Neural-network predictions for real and hypothetical materials

TaC (100)/single-layer ZrNCl junction | ML-r²SCAN+rVV10 with HSE06 band edges (remark: this method failed a lab check) | electron injection barrier 0.03 eV
ZrSiSe/single-layer PtTe2 junction | ML-r²SCAN+rVV10 with HSE06 band edges (remark: this method failed a lab check) | electron injection barrier 0.92 eV
Pt3Sn (111)/single-layer MoTe2 junction | ML-r²SCAN+rVV10 with HSE06 band edges (remark: this method failed a lab check) | electron injection barrier 0.67 eV
monolayer HfS2 on Pt3Sn(111) | ML-r²SCAN+rVV10 with HSE06 band edges (remark: this method failed a lab check) | electron injection barrier 0.44 eV
TiSe2/single-layer SnO junction | ML-r²SCAN+rVV10 with HSE06 band edges (remark: this method failed a lab check) | electron injection barrier 3.02 eV
RuAl (110)/single-layer MoTe2 junction | ML-r²SCAN+rVV10 with HSE06 band edges (remark: this method failed a lab check) | electron injection barrier 0.68 eV
As (01-12)/single-layer GaTe junction | ML-r²SCAN+rVV10 with HSE06 band edges (remark: this method failed a lab check) | electron injection barrier 0.82 eV
monolayer α-In2Se3 (tetrahedral In down) on Ti2CCl2 | ML-r²SCAN+rVV10 with HSE06 band edges (remark: this method failed a lab check) | electron injection barrier 0.72 eV
Sn (100)/single-layer PtSe2 junction | ML-r²SCAN+rVV10 with HSE06 band edges (remark: this method failed a lab check) | electron injection barrier 0.71 eV
TaC (100)/single-layer WS2 junction | ML-r²SCAN+rVV10 with HSE06 band edges (remark: this method failed a lab check) | electron injection barrier 0.22 eV
Ta2Se/single-layer PdSe2 junction | ML-r²SCAN+rVV10 with HSE06 band edges (remark: this method failed a lab check) | electron injection barrier 0.60 eV
CoSi2 (111)/single-layer WSSe (Se side down) junction | ML-r²SCAN+rVV10 with HSE06 band edges (remark: this method failed a lab check) | electron injection barrier 1.68 eV
Sn (100)/single-layer HfSe2 junction | ML-r²SCAN+rVV10 with HSE06 band edges (remark: this method failed a lab check) | electron injection barrier 0.23 eV
monolayer SnS2 on Ti(10-11) | ML-r²SCAN+rVV10 with HSE06 band edges (remark: this method failed a lab check) | electron injection barrier 0.81 eV
NbN (100)/single-layer h-BN junction | ML-r²SCAN+rVV10 with HSE06 band edges (remark: this method failed a lab check) | electron injection barrier 1.30 eV
PtTe/single-layer ZrSe2 junction | ML-r²SCAN+rVV10 with HSE06 band edges (remark: this method failed a lab check) | electron injection barrier 0.24 eV
monolayer α-In2Se3 (octahedral In down) on ZrC(100) | ML-r²SCAN+rVV10 with HSE06 band edges (remark: this method failed a lab check) | electron injection barrier -0.51 eV
CoSi2 (111)/single-layer HfSe2 junction | ML-r²SCAN+rVV10 with HSE06 band edges (remark: this method failed a lab check) | electron injection barrier 0.29 eV
Tl (10-10)/single-layer HfSe2 junction | ML-r²SCAN+rVV10 with HSE06 band edges (remark: this method failed a lab check) | electron injection barrier 0.18 eV
ZrN (100)/single-layer InSe junction | ML-r²SCAN+rVV10 with HSE06 band edges (remark: this method failed a lab check) | electron injection barrier 0.26 eV
As (0001)/single-layer SnSe junction | ML-r²SCAN+rVV10 with HSE06 band edges (remark: this method failed a lab check) | electron injection barrier 1.03 eV
monolayer BiOCl on Cu(110) | ML-r²SCAN+rVV10 with HSE06 band edges (remark: this method failed a lab check) | electron injection barrier -0.43 eV
monolayer GaTe on IrTe2 | ML-r²SCAN+rVV10 with HSE06 band edges (remark: this method failed a lab check) | electron injection barrier 1.06 eV
Ag (100)/single-layer α-In2Se3 (tetrahedral In down) junction | ML-r²SCAN+rVV10 with HSE06 band edges (remark: this method failed a lab check) | electron injection barrier 0.12 eV
VTe2/single-layer ZrS3 junction | ML-r²SCAN+rVV10 with HSE06 band edges (remark: this method failed a lab check) | electron injection barrier 0.27 eV
Mo (110)/single-layer InSe junction | ML-r²SCAN+rVV10 with HSE06 band edges (remark: this method failed a lab check) | electron injection barrier 1.00 eV
W (110)/single-layer SnSe2 junction | ML-r²SCAN+rVV10 with HSE06 band edges (remark: this method failed a lab check) | electron injection barrier 0.50 eV
Rh (100)/single-layer MoSe2 junction | ML-r²SCAN+rVV10 with HSE06 band edges (remark: this method failed a lab check) | electron injection barrier 0.90 eV
Al (111)/single-layer SnO junction | ML-r²SCAN+rVV10 with HSE06 band edges (remark: this method failed a lab check) | electron injection barrier 1.57 eV
Ru (10-10)/single-layer Bi2Te3 junction | ML-r²SCAN+rVV10 with HSE06 band edges (remark: this method failed a lab check) | electron injection barrier -0.52 eV
In (101)/single-layer HfS2 junction | ML-r²SCAN+rVV10 with HSE06 band edges (remark: this method failed a lab check) | electron injection barrier 0.24 eV
monolayer MoSSe (Se side down) on Ir(111) | ML-r²SCAN+rVV10 with HSE06 band edges (remark: this method failed a lab check) | electron injection barrier 1.02 eV